Machine-learning estimates, not calculations

Calculations on N on O's site next to Sc on Hf's site in baddeleyite-type HfO2 with ML-HSE06 yield a complex binding energy for total charge +3 of 1.47 eV.
Calculations on the Br-on-O substitution as a nearest neighbour of a single Zn atom replacing Al in alpha-Al2O3 with ML-predicted HSE06 yield a charge-neutral pair binding energy of 7.81 eV.
Calculations on the 1NN complex of interstitial Mn with substitutional Pd on the Si site in silicon with surrogate HSE06 yield a pair binding energy at total charge +1 of 1.29 eV.
Calculations on the 1NN complex of the C-on-Ga substitution with the Cl_N substitutional defect in wurtzite GaN (space group P63mc) with ML-predicted HSE06 yield a neutral complex dissociation energy of 2.25 eV.
With surrogate HSE06, we obtain for Ba on Al's site next to S on N's site in wurtzite AlN a binding energy (positive if they attract) (between neutral defects) of 4.49 eV.
Calculations on Hf on Zr's site next to In on Zr's site in monoclinic ZrO2 with ML-estimated HSE06 yield a binding energy (positive if they attract) (Fermi level at the conduction band's bottom) of 0.01 eV.
With ML-HSE06, we obtain for In at a site normally held by Hf and the Ge-on-Hf substitution on neighbouring sites in Hf0.5Zr0.5O2 in hafnia's polar orthorhombic form, with Hf and Zr in alternate (001) planes a binding energy for E_F pinned at the host's own trapped hole's level of 0.21 eV.
Calculations on a Cl-for-C substitution paired with a vanadium-for-C substitution in 4H-CSi with surrogate HSE yield a pair binding energy for Cl_C• + vanadium_C× ⇌ (Cl_C-vanadium_C)• (energy released on pairing) of 0.99 eV.